Machine-learning estimates, not calculations

Calculations on the nearest-neighbour configuration of the Al vacancy and one W atom in place of a host Al atom in α-Al2O3 with ML-HSE06 (remark: shallow levels aren't counted) yield a (-2/-3) level measured from the valence band maximum of 6.51 eV. Calculations on a complex of hafnium incorporated on the scandium sublattice and interstitial vanadium in cubic scandium oxide (Ia-3) with ML-hybrid DFT (HSE06) yield a binding energy (positive if they attract) (Fermi level at the conduction band's bottom) of 0.59 eV. Calculations on Re on Si's site next to Te on Si's site in diamond cubic Si with ML-predicted HSE06 (remark: shallow levels aren't counted) yield a CBM-referenced depth of ε(+1/0) of 0.1 eV. With estimated HSE06, we obtain for Ti on Ga's site next to interstitial Ga in β-Ga2O3 a complex binding energy for total charge +3 of 0.41 eV. With surrogate HSE06, we obtain for a Li_Hf substitution beside In in place of one Hf atom in monoclinic HfO2 (remark: shallow levels aren't counted) a +1/0 level relative to the VBM of 0.52 eV. Calculations on the Br_O–V_O complex [+1] in HfSiO4 (zircon-type) with surrogate r2SCAN yield a migration barrier of 4.33 eV. With estimated HSE06, we obtain for a complex of a vacancy on the O sublattice and Ca occupying one Ti site at nearest-neighbour separation in tetragonal SrTiO3 a binding energy (attraction positive) for Ca_Ti(0) + v_O(+2) → Ca_Ti–v_O(+2) of 0.2 eV. Calculations on the F interstitial in the first coordination shell of Ca occupying one Zn site in zincite (ZnO) with estimated HSE06 yield a binding energy for Ca_Zn(0) + F_i(-1) → Ca_Zn–F_i(-1) of 0.57 eV. Calculations on a S_N substitution paired with interstitial Be in wurtzite GaN (P63mc) with estimated HSE06 (remark: shallow levels aren't counted) yield a distance of the +3/+1 level below the conduction band of 0.38 eV. Calculations on the nearest-neighbour configuration of a single C atom replacing Ti and interstitial Li in rutile TiO2 (P42/mnm) with ML-estimated HSE06 yield a pair binding energy at total charge -1 of 0.63 eV. With surrogate HSE06, we obtain for the Zr_Mo-O_i complex in bulk 2H-MoS2 a binding energy for E_F pinned at the valence band's top of 0.52 eV. Calculations on the P-on-Zr substitution with B at a site normally held by Zr as its nearest neighbour in HfZrO4 (Pc) (an ordered alloy) with ML-predicted HSE06 yield a binding energy for all-neutral constituents of 4.45 eV. Calculations on one Te atom in place of a host O atom in the first coordination shell of the Na_Zr substitutional defect in monoclinic ZrO2 with estimated HSE06 yield an equilibrium binding energy at the host's own trapped hole's level of 3.54 eV. With surrogate HSE06, we obtain for one Sr atom in place of a host La atom and a single Sn atom replacing La side by side in hexagonal La2O3 (P-3m1) (remark: shallow levels aren't counted) a thermodynamic charge transition level (-2/-4) from the valence band of 4.98 eV. With ML-estimated HSE06, we obtain for silicon replacing a tungsten atom next to a vacancy on the tungsten site in 2H-WS2 a binding energy for Si_W(0) + v_W(0) → Si_W–v_W(0) of 0.88 eV. With surrogate r2SCAN, we obtain for Zr(i) with charge 0 in ZnTe (zinc-blende) a migration barrier of 1.37 eV.